Surrogate-model predictions

Q: What does ML-predicted r2SCAN+rVV10 give for P213 CoSi(100) on I-4 ZnAl2Te4(100) (remark: this method failed a lab check: work of separation)?
A: The work of separation is 0.65 J/m².